Learned estimates of DFT results for real and hypothetical materials:

Q: What does ML-r²SCAN give for Se0.78Ge0.17Zn0.05 glass (remark: a learned potential made the glass)?
A: The static dielectric constant ε0 is 8.

Task: estimate the ML-r²SCAN result for boron arsenide (110) with a titanium nitride overlayer.
Answer: interfacial energy γ 2.1 J/m2

Task: estimate the ML-r²SCAN result for Y0.38Mg0.34La0.28O1.33 glass (remark: a learned potential made the glass).
Answer: energy of formation -3.3 eV per atom

Task: estimate the ML-r²SCAN with HSE06's shift result for amorphous Ge14Ag86 (remark: a learned potential made the glass; this method failed a lab check).
Answer: estimated optical gap E_opt from Tauc extrapolation 1.9 eV